## SnN2S2 (C2/m)
ML-hybrid DFT (HSE06) results
high-frequency dielectric constant ε_∞: 4.41

## Ni4YGe2 (R3)
ML-DFT (r2SCAN) results
formation energy per atom: -0.49 eV per atom

## (10-11) Sc2S3 surface (R-3c)
ML-DFT (r2SCAN) results
surface energy γ: 0.72 J m-2

## PaAgRb2Te4 (P2/m)
ML-r2SCAN+rVV10 results
hole mass: 0.86 m_0